ML estimates for possibly hypothetical materials (not calculations):

We ran ML-DFT (r2SCAN) on a dilute Ba solute in Ag [Fm-3m] and found that its heat of solution with respect to the pure elemental solute is 1.05 eV.
We ran ML-r²SCAN+rVV10 with HSE06 band edges on the sinoite-structured Si2N2O (110)/Cd (0001) interface and found that its Schottky barrier height for electrons is 4.12 eV.
We ran ML-r²SCAN+rVV10 with HSE06 band edges on TaAs (103) (I41md) on top of Cu2HgSiTe4 (001) (I-42m) (remark: this method failed a lab check) and found that its Schottky barrier height for electrons is 0.34 eV.
We ran ML-DFT (r2SCAN) on Ca3V4O12F2 [R-3m, No. 166] and found that its m_h is 4.0 mₑ.